Surrogate-model predictions

When the ScPd3 (111) [Pm-3m]/titanium (0001) [P63/mmc] interface is calculated with ML-r2SCAN+rVV10, the separation work is 4.5 J/m². We ran ML-r2SCAN+rVV10 on the OsAl2 (001) [I4/mmm]/silica (110) [I-42d] interface and found that its separation work is 2 J/m². We ran ML-r2SCAN+rVV10 on the niobium phosphide (101) [I41md]/platinum ditelluride (0001) [P-3m1] interface and found that its separation work is 1.1 J/m². We ran ML-r2SCAN+rVV10 on the TaNi2 (112) [I4/mmm]/NaMgAs (001) [P4/nmm] interface (remark: this method failed a lab check: work of separation) and found that its separation work is 2.1 J/m². We ran ML-r2SCAN+rVV10 on Pm-3m MgPd(100) on P-3m1 BaMg2As2(10-11) (remark: this method failed a lab check: work of separation) and found that its separation work is 1.6 J/m². When the Nb5Te4 (100) [I4/m]/Ti5Te4 (100) [I4/m] interface is calculated with ML-r2SCAN+rVV10, the separation work is 1.6 J/m². When the cadmium selenide (110) [F-43m]/Ca2ZnN2 (001) [I4/mmm] interface is calculated with ML-r2SCAN+rVV10, the separation work is 0.6 J/m². We ran ML-r2SCAN+rVV10 on the LaRh (010) [Cmcm]/barium zirconate (110) [Pm-3m] interface (remark: this method failed a lab check: work of separation) and found that its separation work is 1 J/m².